ML-r2SCAN on a learned potential's paths gives migration of the Ca vacancy in BaCa₂As₃Pd₃ (#164) (path: the easiest) a diffusion barrier of 1.7 eV.

ML-DD-r2SCANH with spin-orbit coupling gives ordered Sn₀.₇₅Ge₀.₂₅Se (#6) an estimated band gap of 1.0 eV.

ML-r2SCAN+rVV10 predicts that 1L HfS₂/Ti(0001) has an unrelaxed separation energy per unit area of 3.2 J/m2.

ML-r2SCAN+U gives Sr7YCr14Bi3O34 (Cm) an electron effective mass of 6 m₀.

ML-r2SCAN with HSE06 band edges gives a Pb vacancy in Cs₃AuPb₄ (#59) (in the growth limit that most favours this defect) (remark: further charges may be stable) a formation energy ΔE_f with the Fermi level at the center of the bandgap of 0.9 eV.

ML-r2SCAN+rVV10 gives a neutral As vacancy in As₂S₃ (#11) (μ_As at the As-rich limit) a defect formation energy of 1.3 eV.

ML-DFT (r2SCAN) gives NaIF₂ (#194) a m_h of 2.3 m₀.

ML-r2SCAN+rVV10 with HSE06 band edges predicts that the orthorhombic Rb₂PtS₂(011)/rhombohedral B₆As(10-11) interface has a hole barrier from Rb₂PtS₂ into B₆As of 1.1 eV.